ML estimates for real and hypothetical materials (not simulated directly):

[ML-r2SCAN] monoclinic Ag2ScSbO5 (C2/c, #15), at 300 K: monoisotopic lattice thermal conductivity = 3.5 W m-1 K-1